Values estimated by a neural network for known or invented materials (not simulated directly)

formula & functional & remark & barrier height for holes going from the first layer to the second layer [eV] \\
\hline
interface of β-AlIn$_{0.5}$Ga$_{0.5}$O$_3$ with β-Al$_{0.5}$In$_{0.5}$GaO$_3$ (substrate: β-AlGaO$_3$(010)) & an ML model of a dielectric-dependent hybrid+SOC & this method failed a lab check & -0.26 \\
interface of BaZr$_{0.5}$Sn$_{0.5}$O$_3$ with SrZr$_{0.25}$Sn$_{0.75}$O$_3$ (substrate: BaSn$_{0.5}$Ge$_{0.5}$O$_3$(001)) & an ML model of a dielectric-dependent hybrid+SOC & this method failed a lab check & 0.12 \\
interface of β-Al$_{0.25}$Ga$_{1.75}$O$_3$ with β-Ga$_2$O$_3$ (substrate: β-Al$_{0.25}$In$_{0.25}$Ga$_{1.5}$O$_3$(010)) & an ML model of a dielectric-dependent hybrid+SOC & this method failed a lab check & 0.03 \\
Sr0.5Pb0.5Hf0.25Sn0.75O3/KNb0.5Sb0.5O3 on Sr0.5Pb0.5Sn0.25Ti0.75O3(001) & an ML model of a dielectric-dependent hybrid+SOC & this method failed a lab check & 1.03 \\
PbHf0.25Ti0.75O3/YScO3 on SrHf0.25Ti0.75O3(001) & an ML model of a dielectric-dependent hybrid+SOC & this method failed a lab check & 1.03 \\
interface of β-Al$_{1.5}$In$_{0.25}$Ga$_{0.25}$O$_3$ with β-Al$_{0.75}$In$_{0.25}$GaO$_3$ (substrate: β-Al$_{0.5}$Ga$_{1.5}$O$_3$($\bar{2}$01)) & an ML model of a dielectric-dependent hybrid+SOC & this method failed a lab check & -0.23 \\
interface of PbHf$_{0.25}$Ti$_{0.75}$O$_3$ with NaSbO$_3$ (substrate: KTa$_{0.25}$Nb$_{0.75}$O$_3$(001)) & an ML model of a dielectric-dependent hybrid+SOC & this method failed a lab check & 1.61 \\
interface of KTa$_{0.5}$Sb$_{0.5}$O$_3$ with CaHf$_{0.25}$Sn$_{0.75}$O$_3$ (substrate: NdGaO$_3$(001)) & an ML model of a dielectric-dependent hybrid+SOC & this method failed a lab check & -0.06 \\
interface of NaTaO$_3$ with SrHf$_{0.75}$Sn$_{0.25}$O$_3$ (substrate: PrScO$_3$(001)) & an ML model of a dielectric-dependent hybrid+SOC & this method failed a lab check & 0.51 \\
interface of β-AlGaO$_3$ with β-In$_{0.25}$Ga$_{1.75}$O$_3$ (substrate: β-Al$_{1.25}$In$_{0.25}$Ga$_{0.5}$O$_3$($\bar{2}$01)) & an ML model of a dielectric-dependent hybrid+SOC & this method failed a lab check & -0.37 \\
interface of PbZr$_{0.25}$Hf$_{0.75}$O$_3$ with CaZrO$_3$ (substrate: GdScO$_3$(001)) & an ML model of a dielectric-dependent hybrid+SOC & this method failed a lab check & 1.16 \\
SrZr0.5Hf0.5O3/LaAl0.25Ga0.75O3 on KTaO3(001) & an ML model of a dielectric-dependent hybrid+SOC & this method failed a lab check & -0.55 \\
interface of KNbO$_3$ with SrZr$_{0.75}$Hf$_{0.25}$O$_3$ (substrate: Ba$_{0.5}$Pb$_{0.5}$HfO$_3$(001)) & an ML model of a dielectric-dependent hybrid+SOC & this method failed a lab check & 0.78 \\
interface of PbZr$_{0.25}$Ge$_{0.75}$O$_3$ with PbHfO$_3$ (substrate: AgTaO$_3$(001)) & an ML model of a dielectric-dependent hybrid+SOC & this method failed a lab check & -0.14 \\
interface of β-Al$_{0.75}$Ga$_{1.25}$O$_3$ with β-Al$_{1.25}$In$_{0.25}$Ga$_{0.5}$O$_3$ (substrate: β-Al$_{1.25}$Ga$_{0.75}$O$_3$(001)) & an ML model of a dielectric-dependent hybrid+SOC & this method failed a lab check & 0.09 \\
interface of KTaO$_3$ with LaSc$_{0.75}$Lu$_{0.25}$O$_3$ (substrate: PbHfO$_3$(001)) & an ML model of a dielectric-dependent hybrid+SOC & this method failed a lab check & -0.02 \\